Formula & Space group & System & Functional & Remark & Result \\
\hline
Nd3Po3Te2Pb4I7 & R3 & (02-21) face & ML-r2SCAN+rVV10 & 4f levels left out & ionization potential (IP) 5.26 eV \\
MnRh3GaSi & P3m1 & (11-20) face & an ML model of the study of adsorption in HSE06 (starting from r2SCAN+rVV10's structures) & - & DFT-HSE06 adsorption energy of atomic oxygen 0.17 eV \\
Ga4SnS7 & Pmn21 & interstitial S, in the growth that favours it most & ML-r2SCAN with HSE06 band edges & further charges may be stable & defect formation enthalpy with the Fermi energy at midgap 1.55 eV \\
crystalline CrTi on amorphous ZrO2 & - & - & ML-DFT (r2SCAN) & a learned potential made the glass; this method failed a lab check & WF_eff 3.58 eV \\
Ti3Sn7O20 & Cmmm & (021) surface, from the bulk band edges & ML-hybrid DFT (HSE06) & - & ionization potential (IP) 8.68 eV \\
K2Ra3Ag4P12O36 & Cc & - & ML-DFT (r2SCAN) & - & electron effective mass 0.58 mₑ \\
C8H8O4Zn & P-1 & - & ML-r2SCANh & without LO-TO splitting & top zone-centre optical mode 3382 cm-1 \\
a-B27Si13.3O44.8N14.9 & - & - & ML-r2SCAN+rVV10 & a learned potential made the glass & formation energy per atom -2.18 eV/atom \\
β-Al0.5Ga1.5O3/β-Al1.25Ga0.75O3 on β-Al0.75In0.5Ga0.75O3(010) & - & - & an ML model of a dielectric-dependent hybrid with spin–orbit coupling & this method failed a lab check & conduction band lineup (second layer measured from the first layer) 0.77 eV \\
a-(Te0.68Si0.32)O2 & - & - & ML-DFT (r2SCAN) & a learned potential made the glass & static relative permittivity ε_r 14.3 \\
a-Ti-Zn-Nb-O (cation ratio Ti:Zn:Nb = 55:28:17) & - & - & ML-r2SCAN with HSE06's shift & a learned potential made the glass; this method failed a lab check & predicted Tauc band gap 4.08 eV \\
a-Al16.8Si15.2Hf8O36.6N23.4 & - & - & ML-r2SCAN+rVV10 & a learned potential made the glass & E-modulus 161 GPa \\
PbNi7S12 & Im-3 & neutral S vacancy, S-rich & ML-DFT (r2SCAN) & - & E_f 1.08 eV \\
La4Ir3Pd & Pmm2 & - & ML-DFT (r2SCAN) & - & formation energy from the elements -0.79 eV/atom \\
a-Ba-Zr-Zn-O (cation ratio Ba:Zr:Zn = 43:34:23) & - & - & ML-r2SCAN+rVV10 & a learned potential made the glass & formation energy per atom -3.05 eV/atom \\
C32H28In2CuN4O2 & P-1 & - & ML-r2SCAN+rVV10 & - & effective mass of holes 14.9 mₑ \\